Surrogate-model predictions

[surrogate r2SCAN+rVV10] hexagonal Be(101̄0)/Fe2P-type Pd₂Si(0001) junction: work of interfacial separation = 3.4 J/m^2
[surrogate r2SCAN+rVV10] cubic Laves phase LuIr₂(111)/body-centered cubic Li(110) junction: work of interfacial separation = 2.8 J/m^2
[surrogate r2SCAN+rVV10] face-centered cubic Rh(100)/hexagonal Hf(101̄1) junction: work of interfacial separation = 6 J/m^2
[surrogate r2SCAN+rVV10] TaN(112̄0) (P6̄m2)/tetragonal NbRu(110) junction: work of interfacial separation = 4.4 J/m^2
[surrogate r2SCAN+rVV10] hexagonal K₃Bi(0001)/monoclinic SrAl₄O₇(100) junction: work of interfacial separation = 0.8 J/m^2
[surrogate r2SCAN+rVV10] fluorite-type PtIn₂(111)/TiAl3-type NbGa₃(101) junction: work of interfacial separation = 2.1 J/m^2
[surrogate r2SCAN+rVV10] P-3m1 Ag2F(01-11) on F-43m SiGe(110) (remark: this method failed a lab check: work of separation): work of interfacial separation = 1.8 J/m^2
[surrogate r2SCAN+rVV10] F-43m BeS(110) on I4/mmm CaO2(001): work of interfacial separation = 0.8 J/m^2